ML-r2SCAN+rVV10 predicts that the (10-14) facet of SrIn2Se4 [R-3c] (from the bulk band edges) has a conduction band minimum below the vacuum level of 4.27 eV.

ML-hybrid DFT (HSE06) gives the (001) facet of ZnTi2O2(AsO4)2 [P21/c] (from the bulk band edges) a conduction band minimum below the vacuum level of 3.91 eV.

ML-DFT (r2SCAN) predicts that the (100) surface of Zr2CoIrSb2 [I-42d] (from the bulk band edges) has a conduction band minimum below the vacuum level of 3.12 eV.

ML-DFT (r2SCAN) predicts that the (001) facet of Ag2MgSiSeS3 [Cm] (from the bulk band edges) has a conduction band minimum below the vacuum level of 3.53 eV.

ML-hybrid DFT (HSE06) predicts that the (1110) facet of ordered ZnTe0.2S0.8 [I-4m2] (from the bulk band edges) has a conduction band minimum below the vacuum level of 3.72 eV.

ML-r2SCAN+rVV10 gives the (112) facet of ordered InAs0.5P0.5 [P-4m2] (from the bulk band edges) a conduction band minimum below the vacuum level of 4.65 eV.

ML-hybrid DFT (HSE06) gives the (11-20) facet of Mg8ZnN6 [P63/mcm] (from the bulk band edges) a conduction band minimum below the vacuum level of 2.34 eV.

ML-DFT (r2SCAN) predicts that the (11-1) surface of BiGaO3 [C2/c] (from the bulk band edges) has a conduction band minimum below the vacuum level of 3.19 eV.

ML-hybrid DFT (HSE06) gives the (110) surface of Zn2SnGeAs4 [I-4] (from the bulk band edges) a conduction band minimum below the vacuum level of 4.35 eV.

ML-DFT (r2SCAN) predicts that the (100) surface of PbSeO3 [P41] (from the bulk band edges) has a conduction band minimum below the vacuum level of 2.40 eV.

ML-hybrid DFT (HSE06) predicts that the (100) surface of Hg2Cd3Te5 [I-4m2] (from the bulk band edges) has a conduction band minimum below the vacuum level of 4.68 eV.

ML-r2SCAN+U gives the (101) facet of CdNiPdO4 [Imma] (from the bulk band edges) a conduction band minimum below the vacuum level of 3.59 eV.

ML-hybrid DFT (HSE06) gives the (010) facet of Fe2Se3 [Cmc21] (from the bulk band edges) a conduction band minimum below the vacuum level of 4.78 eV.

ML-r2SCAN+U gives the (11-20) surface of Li2MnCdB2O6 [P-6] (from the bulk band edges) a conduction band minimum below the vacuum level of 2.49 eV.

ML-hybrid DFT (HSE06) predicts that the (100) facet of RaAg4Te3 [P4/mmm] (from the bulk band edges) has a conduction band minimum below the vacuum level of 4.14 eV.

ML-r2SCAN+rVV10 predicts that the (110) facet of In2SiSe [I-42d] (from the bulk band edges) has a conduction band minimum below the vacuum level of 4.40 eV.